Estimated by a model fitted to DFT

## Cmce P(010) on I4/mmm Ca4Sb2O(001)
ML-r2SCAN+rVV10 results
work of separation: 0.49 J/m²

## C2/m Pt3Si(10-1) on Pm-3m Sc3InN(110)
ML-r2SCAN+rVV10 results
work of separation: 4 J/m²

## YSF (0001) grown on GaGeTe (0001)
ML-r2SCAN+rVV10 results
work of separation: 0.33 J/m²

## Ni3Sn4 (001) grown on LaSF (101)
ML-r2SCAN+rVV10 results
remark: this method failed a lab check: work of separation
work of separation: 0.87 J/m²

## Zn (0001) grown on cubic ZnS (111)B
ML-r2SCAN+rVV10 results
remark: this method failed a lab check: work of separation
work of separation: 1 J/m²

## NdBO3 (101) grown on Sr4As2O (001)
ML-r2SCAN+rVV10 results
work of separation: 1.15 J/m²

## Pd (111) on a B-terminated TiB2 (0001) (aluminium diboride structure) substrate
ML-r2SCAN+rVV10 results
remark: this method has passed no lab check, and failed one on pairs that react
work of separation: 4.5 J/m²

## TaN (11-20) [P-62m] grown on InN (11-20)
ML-r2SCAN+rVV10 results
remark: this method failed a lab check: work of separation
work of separation: 1.01 J/m²

## K2S3 (010) grown on PrN (100)
ML-r2SCAN+rVV10 results
work of separation: 0.9 J/m²

## Pd3Te2 (110) grown on Sn (110)
ML-r2SCAN+rVV10 results
work of separation: 1.74 J/m²

## Ce (001) on a NiSi2 (110) (fluorite structure) substrate
ML-r2SCAN+rVV10 results
remark: this method has passed no lab check, and failed one on pairs that react
work of separation: 3.32 J/m²

## GaAs (110) grown on PbF2 (110)
ML-r2SCAN+rVV10 results
work of separation: 0.86 J/m²

## Ce(111) on SnO(001) (litharge structure)
ML-r2SCAN+rVV10 results
remark: this method failed a lab check: a work of adhesion's change between two substrates
work of separation: 0.9 J/m²

## ScF3 (110) grown on InGaP2 (001) [zincblende (100)]
ML-r2SCAN+rVV10 results
work of separation: 0.46 J/m²

## Ti5Si4 (101) grown on BaSe (100)
ML-r2SCAN+rVV10 results
remark: this method failed a lab check: work of separation
work of separation: 0.92 J/m²

## Pm-3m ZrIr3(100) on P6/mmm LaGa2(10-11)
ML-r2SCAN+rVV10 results
work of separation: 4.13 J/m²

## Fm-3m Ag(111) on Pnma ZrPtGe(100)
ML-r2SCAN+rVV10 results
work of separation: 2.56 J/m²

## LiF (100) grown on BiOBr (001)
ML-r2SCAN+rVV10 results
work of separation: 0.22 J/m²

## ThSe (100) grown on Li (110)
ML-r2SCAN+rVV10 results
work of separation: 0.85 J/m²

## Sb(0001) on CaTiO3(100) (orthorhombic perovskite structure)
ML-r2SCAN+rVV10 results
remark: this method failed a lab check: a work of adhesion's change between two substrates
work of separation: 0.33 J/m²

## Hf(0001) on ZrN(110) (rock salt structure)
ML-r2SCAN+rVV10 results
remark: this method has passed no lab check, and failed one on pairs that react
work of separation: 3.64 J/m²

## CoSn2 (110) grown on Na2PtO2 (011)
ML-r2SCAN+rVV10 results
remark: this method failed a lab check: work of separation
work of separation: 0.72 J/m²

## Al (001) on a MoO2 (100) (tugarinovite structure) substrate
ML-r2SCAN+rVV10 results
remark: this method has passed no lab check, and failed one on pairs that react
work of separation: 2.2 J/m²

## NiAl(110) on BeO(10−10) (wurtzite structure)
ML-r2SCAN+rVV10 results
remark: this method failed a lab check: a work of adhesion's change between two substrates
work of separation: 0.74 J/m²